Calculated results with some random noise added

* alpha-quartz SiO₂ (P3₂21, trigonal), interstitial K neighboring a C dopant on an O site: approximate HSE06 binding energy of the complex (positive means attraction) for C_O⁰ + Kᵢ⁺ -> (C_O-Kᵢ)⁺ 0.43 eV
* hexagonal La₂O₃, Hf dopant on a La site neighboring a Hf dopant on a La site: approximate HSE06 binding energy of the complex (positive means attraction) for EF at midgap 0.45 eV
* diamond cubic Si (Fd-3m), P on Si's site next to interstitial Si: approximate HSE06 (remark: P_Si–Si_i(-1) has rearranged away from the named sites) binding energy of the complex (positive means attraction) for EF at the CBM 1.51 eV
* MgO (Fm-3m), Li on Mg's site next to Sc on Mg's site: approximate HSE06 binding energy of the complex (positive means attraction) for neutral pair from neutral constituents 6.25 eV
* 2H-WS2 (P63/mmc), C on S's site next to a vacancy of S: approximate HSE06 binding energy of the complex (positive means attraction) for EF at the CBM 0.38 eV
* bixbyite In₂O₃, Mo dopant on an In site neighboring a Ga dopant on an In site: approximate HSE06 binding energy of the complex (positive means attraction) for Ga_In⁰ + Mo_In²⁺ -> (Ga_In-Mo_In)²⁺ 0.21 eV
* wurtzite GaN (P63mc), Be on Ga's site next to Ca on Ga's site: approximate HSE06 (remark: the host may rearrange around Be_Ga–Ca_Ga(+1)) binding energy of the complex (positive means attraction) for Be_Ga⁰ + Ca_Ga⁺ -> (Be_Ga-Ca_Ga)⁺ 1.63 eV
* quartz-type GeO₂, O-site vacancy neighboring a N dopant on an O site: approximate HSE06 (remark: N_O–v_O(0) has rearranged away from the named sites) binding energy of the complex (positive means attraction) for neutral pair from neutral constituents 1.26 eV
* corundum (Al₂O₃), O-site vacancy neighboring a Cl dopant on an O site: approximate HSE06 binding energy of the complex (positive means attraction) for EF at midgap 0.19 eV
* h-BN (P6₃/mmc, hexagonal), Be dopant on a B site neighboring a Be dopant on a B site: approximate HSE06 binding energy of the complex (positive means attraction) for EF at the VBM 0.73 eV
* HfZrO4 (Pc), La on Zr's site next to La on Zr's site, an ordered alloy: approximate HSE06 (remark: La_Zr–La_Zr(+1) has rearranged away from the named sites; the host may rearrange around La_Zr–La_Zr(+1); a lower state of La_Zr–La_Zr(+1) may be missing; the host may rearrange around La_Zr(+2)) binding energy of the complex (positive means attraction) for Fermi level at the host's own trapped hole's level 0.56 eV
* HfO2 (Pca21), Mg on Hf's site next to Sc on Hf's site: approximate HSE06 binding energy of the complex (positive means attraction) for Mg_Hf²⁻ + Sc_Hf⁻ -> (Mg_Hf-Sc_Hf)³⁻ -0.67 eV
* zinc-blende ZnS (F-43m), Al on Zn's site next to a vacancy of S: approximate HSE06 binding energy of the complex (positive means attraction) for Al_Zn⁺ + V_S²⁻ -> (Al_Zn-V_S)⁻ 0.99 eV
* 2H-WSe₂, Se-site vacancy neighboring an O dopant on a Se site: approximate HSE06 binding energy of the complex (positive means attraction) for EF at midgap 0.11 eV
* cuprite Cu₂O, Na dopant on a Cu site neighboring a Cl dopant on an O site: approximate HSE06 (remark: Cl_O–Na_Cu(-1) has rearranged away from the named sites; the host may rearrange around Cl_O(-1)) binding energy of the complex (positive means attraction) for Cl_O⁻ + Na_Cu⁰ -> (Cl_O-Na_Cu)⁻ 0.36 eV
* w-AlN, N-site vacancy neighboring a B dopant on an Al site: approximate HSE06 (remark: B_Al–v_N can rearrange into a lower defect) binding energy of the complex (positive means attraction) for B_Al⁰ + V_N⁺ -> (B_Al-V_N)⁺ 0.99 eV